Approximate values: calculated results with some random noise added.

Checked the approximate r²SCAN+rVV10 with HSE06 band edges valence band step from NaO to AgInS$_2$ for AgInS$_2$(101) on NaO(10$\bar{1}$0) and got 0.6 eV.
The valence band step from CaCrO$_4$ to Cu$_2$O that approximate r²SCAN+rVV10 with HSE06 band edges assigns to Cu$_2$O(111) on CaCrO$_4$(110) is 2.3 eV.
Turning to WSe$_2$(0001) on Rb$_2$S(111), the approximate r²SCAN+rVV10 with HSE06 band edges valence band step from Rb$_2$S to WSe$_2$ amounts to about -0.53 eV.
Question: For RbHoSe$_2$(10$\bar{1}$4) on monoclinic ZrO$_2$(110) (remark: 4f levels left out), what is the valence band step from ZrO$_2$ to RbHoSe$_2$ in approximate r²SCAN+rVV10 with HSE06 band edges? Answer: about 2.14 eV.
